Values estimated by a neural network (not calculations).

We ran ML-r²SCAN+rVV10 on a (100)-oriented surface of ordered GaSb₀.₇₅As₀.₂₅ (space group #215) (from the bulk band edges) and found that its E_vac − E_VBM is 4.63 eV. We ran ML-DFT-HSE06 on a (10-1)-oriented surface of TaO₄ (space group #15) (from the bulk band edges) and found that its E_vac − E_VBM is 8.49 eV. When the (010) surface of ZrF4 (space group P21/c) (from the bulk band edges) is calculated with ML-DFT-r2SCAN, the E_vac − E_VBM is 11.03 eV. When a (102)-oriented surface of Mg₃BeTe₄ (space group #121) (from the bulk band edges) is calculated with ML-r²SCAN+rVV10, the E_vac − E_VBM is 5.95 eV.